Lu in contact with ZnO(0001) was studied in ML-DFT-r2SCAN, where its interface energy E_int equals -7.1 J/m^2. Ni in contact with CdZnTe₂(001) was studied in ML-DFT-r2SCAN, where its interface energy E_int equals 1.3 J/m^2. TiCo₂ in contact with 6H-SiC(0001̄) was studied in ML-DFT-r2SCAN, where its interface energy E_int equals 1.6 J/m^2. Nb₃Ge in contact with AlGaAs₂(110) was studied in ML-DFT-r2SCAN, where its interface energy E_int equals 0.8 J/m^2. Within ML-DFT-r2SCAN, BeCu in contact with AlAs(001) is found to have an interface energy E_int of 1.4 J/m^2. Ir in contact with 6H-SiC(0001) was studied in ML-DFT-r2SCAN, where its interface energy E_int equals 0.1 J/m^2. Within ML-DFT-r2SCAN, ScNiSi on SiGe(001) is found to have an interface energy E_int of 0.8 J/m^2. Sc₃In in contact with BAs(001) was studied in ML-DFT-r2SCAN, where its interface energy E_int equals -0.8 J/m^2. PtGe on CdZnTe2(110) was studied in ML-DFT-r2SCAN, where its interface energy E_int equals 0.8 J/m^2. V3Pd on AlGaAs2(110) was studied in ML-DFT-r2SCAN, where its interface energy E_int equals 0.8 J/m^2. Zn in contact with In₂AsP(001) was studied in ML-DFT-r2SCAN, where its interface energy E_int equals 0.5 J/m^2. Within ML-DFT-r2SCAN, VIr on InGaAs2(110) is found to have an interface energy E_int of 1.1 J/m^2.